Wherever a method is named below, the value is a machine-learned estimate of what it would give, not a calculation or measurement. Some random noise has been added.

Going by ML-predicted HSE, the sequential binding energy (energy with which the preformed neutral cluster holds one further neutral interstitial) for the Mo_i defect added to the vacancy-centred Bi4V cluster in Si should be 0.6 eV.
Method: ML-predicted r²SCAN; property: relaxed interfacial work of separation; structure: the Cu(111)/rock salt-type CaO(001) interface after the addition of F impurities at 2.5e14 cm⁻² (remark: not checked against measurements); value: about 0.53 J m-2.
System: an overlayer of Bi(0001) on B-terminated CuAl2-type W2B(001) with S at a dose of 8.9e14 cm^-2 at the buried interface (remark: this method has passed no lab check, and failed one on pairs that react); functional: ML-predicted r2SCAN+rVV10; relaxed separation work: 0.5 J m-2.
In ML-predicted r²SCAN, the best-site segregation energy (interface minus semiconductor interior) associated with Zn at an interstitial site at the boundary between Si(110) and a film of Ni3Ge (Cu3Au type) (remark: an idealized interface) is -2.27 eV.
